Q: What does ML-r2SCAN with HSE06's shift give for glassy SnAlGaZrO<sub>x</sub> (Sn:Al:Ga:Zr = 56:31:8:5) (remark: a learned potential made the glass; this method failed a lab check)?
A: The estimated optical band gap (Tauc) is 3.01 eV.

Task: estimate the ML-r2SCAN with HSE06's shift result for glassy In-Hf-O-N (cation ratio In:Hf = 66:34, N/(N+O) = 0.37) (remark: a learned potential made the glass; this method failed a lab check).
Answer: estimated optical band gap (Tauc) 2.33 eV

Q: What does ML-r2SCAN with HSE06's shift give for glassy Al-W-Mg-O-N (cation ratio Al:W:Mg = 82:11:7, N/(N+O) = 0.74) (remark: a learned potential made the glass; this method failed a lab check)?
A: The estimated optical band gap (Tauc) is 3.55 eV.

Q: What does ML-r2SCAN with HSE06's shift give for glassy HfWO<sub>x</sub> (Hf:W = 74:26) (remark: a learned potential made the glass; this method failed a lab check)?
A: The estimated optical band gap (Tauc) is 4.15 eV.

Task: estimate the ML-r2SCAN with HSE06's shift result for glassy TaLuO<sub>x</sub> (Ta:Lu = 63:37) (remark: a learned potential made the glass; this method failed a lab check).
Answer: estimated optical band gap (Tauc) 4.83 eV

Task: estimate the ML-r2SCAN with HSE06's shift result for amorphous W58Si32Te10 oxide (remark: a learned potential made the glass; this method failed a lab check).
Answer: estimated optical band gap (Tauc) 4.08 eV

Task: estimate the ML-r2SCAN with HSE06's shift result for glassy Si-B-O-N (cation ratio Si:B = 86:14, N/(N+O) = 0.06) (remark: a learned potential made the glass; this method failed a lab check).
Answer: estimated optical band gap (Tauc) 7.07 eV

Q: What does ML-r2SCAN with HSE06's shift give for glassy TaTeSiO<sub>x</sub> (Ta:Te:Si = 52:38:10) (remark: a learned potential made the glass; this method failed a lab check)?
A: The estimated optical band gap (Tauc) is 4.12 eV.

Task: estimate the ML-r2SCAN with HSE06's shift result for amorphous Sr54Fe46 oxide (remark: a learned potential made the glass; this method failed a lab check).
Answer: estimated optical band gap (Tauc) 4.25 eV

Task: estimate the ML-r2SCAN with HSE06's shift result for melt-quenched amorphous Ag–Zn–As (74 at.% Ag, 11 at.% Zn and 15 at.% As) (remark: a learned potential made the glass; this method failed a lab check).
Answer: estimated optical band gap (Tauc) 1.78 eV

Q: What does ML-r2SCAN with HSE06's shift give for amorphous Al79B9Si7Ge5 oxide (remark: a learned potential made the glass; this method failed a lab check)?
A: The estimated optical band gap (Tauc) is 5.34 eV.

Task: estimate the ML-r2SCAN with HSE06's shift result for amorphous As43Te20Se37 (remark: a learned potential made the glass; this method failed a lab check).
Answer: estimated optical band gap (Tauc) 1.10 eV

Q: What does ML-r2SCAN with HSE06's shift give for glassy Al–Sb–Se–S (48 at.% Al, 10 at.% Sb, 10 at.% Se and 32 at.% S) (remark: a learned potential made the glass; this method failed a lab check)?
A: The estimated optical band gap (Tauc) is 1.86 eV.

Q: What does ML-r2SCAN with HSE06's shift give for glassy TaZrSiO<sub>x</sub> (Ta:Zr:Si = 58:24:18) (remark: a learned potential made the glass; this method failed a lab check)?
A: The estimated optical band gap (Tauc) is 4.86 eV.

Q: What does ML-r2SCAN with HSE06's shift give for glassy Al-B-O-N (cation ratio Al:B = 57:43, N/(N+O) = 0.21) (remark: a learned potential made the glass; this method failed a lab check)?
A: The estimated optical band gap (Tauc) is 5.54 eV.

Q: What does ML-r2SCAN with HSE06's shift give for glassy HfAlTiO<sub>x</sub> (Hf:Al:Ti = 42:33:25) (remark: a learned potential made the glass; this method failed a lab check)?
A: The estimated optical band gap (Tauc) is 4.31 eV.

Q: What does ML-r2SCAN with HSE06's shift give for amorphous Te58Al32C10 oxide (remark: a learned potential made the glass; this method failed a lab check)?
A: The estimated optical band gap (Tauc) is 3.85 eV.

Task: estimate the ML-r2SCAN with HSE06's shift result for amorphous Si66Ti34 oxynitride with 35% N (remark: a learned potential made the glass; this method failed a lab check).
Answer: estimated optical band gap (Tauc) 3.55 eV

Q: What does ML-r2SCAN with HSE06's shift give for amorphous Hf74La19Al7 oxide (remark: a learned potential made the glass; this method failed a lab check)?
A: The estimated optical band gap (Tauc) is 5.55 eV.

Task: estimate the ML-r2SCAN with HSE06's shift result for glassy ZrAlHfTiO<sub>x</sub> (Zr:Al:Hf:Ti = 30:28:24:18) (remark: a learned potential made the glass; this method failed a lab check).
Answer: estimated optical band gap (Tauc) 4.41 eV

Q: What does ML-r2SCAN with HSE06's shift give for glassy GeSiWZrO<sub>x</sub> (Ge:Si:W:Zr = 30:30:22:18) (remark: a learned potential made the glass; this method failed a lab check)?
A: The estimated optical band gap (Tauc) is 4.62 eV.

Q: What does ML-r2SCAN with HSE06's shift give for glassy NbTiTaSiO<sub>x</sub> (Nb:Ti:Ta:Si = 41:37:15:7) (remark: a learned potential made the glass; this method failed a lab check)?
A: The estimated optical band gap (Tauc) is 4.17 eV.

Q: What does ML-r2SCAN with HSE06's shift give for glassy calcium silicon tantalum oxide (Si/(Ca+Si+Ta) = 0.1, Ta/(Ca+Si+Ta) = 0.07) (remark: a learned potential made the glass; this method failed a lab check)?
A: The estimated optical band gap (Tauc) is 4.89 eV.

Q: What does ML-r2SCAN with HSE06's shift give for glassy Zr-Ba-Al-Si-O-N (cation ratio Zr:Ba:Al:Si = 69:13:13:5, N/(N+O) = 0.45) (remark: a learned potential made the glass; this method failed a lab check)?
A: The estimated optical band gap (Tauc) is 3.24 eV.

Q: What does ML-r2SCAN with HSE06's shift give for glassy Ga–Sb–Te–Se (8 at.% Ga, 9 at.% Sb, 60 at.% Te and 23 at.% Se) (remark: a learned potential made the glass; this method failed a lab check)?
A: The estimated optical band gap (Tauc) is 0.65 eV.

Task: estimate the ML-r2SCAN with HSE06's shift result for glassy Ge–Te–Se (35 at.% Ge, 8 at.% Te and 57 at.% Se) (remark: a learned potential made the glass; this method failed a lab check).
Answer: estimated optical band gap (Tauc) 1.25 eV

Task: estimate the ML-r2SCAN with HSE06's shift result for glassy Al–Sb–Te–S (51 at.% Al, 11 at.% Sb, 26 at.% Te and 12 at.% S) (remark: a learned potential made the glass; this method failed a lab check).
Answer: estimated optical band gap (Tauc) 1.41 eV

Task: estimate the ML-r2SCAN with HSE06's shift result for glassy Al-Si-O-N (cation ratio Al:Si = 65:35, N/(N+O) = 0.33) (remark: a learned potential made the glass; this method failed a lab check).
Answer: estimated optical band gap (Tauc) 5.10 eV

Q: What does ML-r2SCAN with HSE06's shift give for glassy zirconium silicon tellurium hafnium oxide (Zr<sub>0.43</sub>Si<sub>0.36</sub>Te<sub>0.13</sub>Hf<sub>0.08</sub>O<sub>2</sub>) (remark: a learned potential made the glass; this method failed a lab check)?
A: The estimated optical band gap (Tauc) is 4.75 eV.

Q: What does ML-r2SCAN with HSE06's shift give for amorphous Te69Ni31 oxide (remark: a learned potential made the glass; this method failed a lab check)?
A: The estimated optical band gap (Tauc) is 3.60 eV.

Q: What does ML-r2SCAN with HSE06's shift give for glassy Ge–As–Te–Se (19 at.% Ge, 10 at.% As, 15 at.% Te and 56 at.% Se) (remark: a learned potential made the glass; this method failed a lab check)?
A: The estimated optical band gap (Tauc) is 1.39 eV.

Q: What does ML-r2SCAN with HSE06's shift give for amorphous Ti53Zr47 oxide (remark: a learned potential made the glass; this method failed a lab check)?
A: The estimated optical band gap (Tauc) is 4.19 eV.